Estimates from a network trained on simulations for real and hypothetical materials.

We ran ML-r2SCAN on Fe2CoSi3 (space group Cmmm) and found that its estimated energy gap is 0.0 eV.
When a (011) slab of C9H16N2O3 (space group P-1) is calculated with ML-r2SCAN, the specific surface energy is 0.1 J m-2.
We ran ML-r2SCAN on W3Cu3Ge2 (space group P-4m2) and found that its estimated energy gap is 0.0 eV.
When ScAlO3(100) contacted by ZrSi2(010) is calculated with ML-r²SCAN+rVV10 with HSE06 band edges (remark: this method failed a lab check), the barrier height ΦBn is 1.9 eV.
We ran ML-r²SCAN+rVV10 on ordered GaSb0.125As0.875 (space group C2) and found that its hole effective mass mp* is 0.4 m_0.
We ran ML-r²SCAN with HSE06's shift on amorphous La0.44Si0.33B0.23O1.66 (remark: a learned potential made the glass; this method failed a lab check) and found that its estimated optical band gap (Tauc) is 6.3 eV.
We ran ML-r2SCAN on Ti4InN5 (space group P-31m) and found that its resistivity ρ at 300 K is 57 μΩ-cm.
We ran ML-r²SCAN+rVV10 on LiYF4(112) with a Rh(001) overlayer (remark: this method failed a lab check) and found that its reversible work per unit area to separate the interface into two free surfaces is 0.6 J m-2.
We ran ML-r2SCAN on a neutral Sr vacancy in SrScMg2In4 (space group R-3m) (Sr-rich) and found that its E_f is 1.9 eV.
We ran ML-r2SCAN on amorphous In0.66Zn0.17Si0.17O1.5 (remark: a learned potential made the glass) and found that its dielectric constant κ (static) is 14.
We ran ML-r2SCAN on Mo2BaRb2O8 (space group R-3m) (temp. 300 K) and found that its monoisotopic lattice thermal conductivity is 0.7 W/mK.
We ran ML-r²SCAN+rVV10 on RbPH8NO4F3 (space group P21/c) and found that its me* is 0.6 m_0.
We ran ML-HSE06+SOC on the junction between In0.25Ga0.75As0.75Sb0.25 and MgSe on a (001) In0.75Al0.25As substrate (remark: this method failed a lab check) and found that its VBO (In0.25Ga0.75As0.75Sb0.25 relative to MgSe) is 2.1 eV.
When the (210) surface of ZrPtZn (space group Pnma) is calculated with ML-PBEsol, the WF is 4.2 eV.
We ran ML-r²SCAN with HSE06 band edges on VIr on H-terminated diamond(001) (remark: this method failed a lab check) and found that its barrier height ΦBn is 4.6 eV.
We ran ML-r²SCAN+rVV10 with HSE06 band edges on Si2N2O(110) with a Cu(001) overlayer and found that its barrier height ΦBn is 4.2 eV.